Estimated by a model fitted to DFT

bulk 2H-WS2 (P63/mmc), interstitial vanadium diffusion, 1+ charge state | estimated HSE06 hybrid DFT | migration barrier: 1.21 eV
bulk hexagonal BN, Re substituting for B beside a Ga_B substitution | surrogate HSE06 | energy lowering upon pairing, Ga_B(0) + Re_B(-1) → Ga_B–Re_B(-1): 0.9 eV